ML-r2SCAN+rVV10 gives the (110) surface of Ti<sub>3</sub>P<sub>9</sub>Ru<sub>7</sub>C<sub>2</sub> (#81) a WF of 4.9 eV.
ML-r2SCAN+rVV10 with HSE06 band edges predicts that I41md NbP(101) on F-43m TiPtGe(110) (remark: this method failed a lab check) has a Schottky barrier to the conduction band of 0.9 eV.